Surrogate-model predictions

formula  case  functional  pairing energy for (In(Hf)-Te(O))^••••• from In(Hf)′ + Te(O)^•••••• (positive = bound) [eV]
monoclinic hafnium dioxide  (Te(O) + In(Hf)) complex  ML-estimated hybrid DFT (HSE06)  2.05